Surrogate-model predictions

| Formula | Case | Functional | Binding energy of the complex ((Mo_{Ga}-V_{Ga})^1- formed from Mo_{Ga}^1+ + V_{Ga}^2-, positive = bound) [eV] |
|---|---|---|---|
| monoclinic Ga2O3 | molybdenum–vacancy defect pair (Mo_{Ga}–V_{Ga}) | ML-estimated hybrid DFT (HSE06) | 2.31 |